# Approximate values from a learned model for known or invented materials

- GaTe2WI5O5 (P4/mmm): ML-r²SCAN+rVV10 estimated Eg 0.06 eV
- Ba2Zn3Se5 (Pca21): ML-r2SCAN estimated Eg 1.86 eV